Mg4Ga2Mo3WO18 (space group P42/mnm, no. 136) by ML-GW (G0W0@r²SCAN) → predicted minimum direct band gap with spin-orbit coupling 1.83 eV
Hg(AsO4)Pd (space group P-1, no. 2) by ML-r²SCAN+U → bulk modulus 47 GPa
SiTe3 (space group Pnma, no. 62) by ML-r²SCAN+rVV10 → stiffness coefficient c33 26 GPa
CsGdF4 (space group P4/mmm, no. 123) by ML-r2SCAN meta-GGA → magnetization 0.610 T
Ba3PO4N (space group P21/c, no. 14) by ML-r²SCANh, of the electrons alone, at long wavelengths → birefringence 0.025
HoNbO4 (space group I41/amd, no. 141) by ML-r2SCAN meta-GGA → mean energy of the longitudinal polar phonons 61.9 meV
Tl2Pt3Se4 (space group Fmmm, no. 69) by ML-r²SCAN + spin-orbit coupling → spin-splitting energy ΔE (VB) 0.00 meV
Ba4Te3 (space group P-1, no. 2) by ML-r2SCAN meta-GGA → lowest-energy plasmon 6.3 eV
LuNbO4 (space group Pbcn, no. 60) by ML-r2SCAN meta-GGA → Frohlich coupling strength for holes 3.9
Sr4Ca3La3Sn8 (space group P4mm, no. 99) by ML-r2SCAN meta-GGA → ρλ figure of merit along the worst transport axis 225 ×10⁻¹⁶ Ω m²
Ca9La12Cu2Ag (space group R3, no. 146) by ML-r2SCAN meta-GGA → stiffness coefficient c33 41 GPa
Rh2CrAl (space group Fm-3m, no. 225) by ML-r2SCAN meta-GGA → imaginary part of the interband dielectric function at 1.25 eV 31.8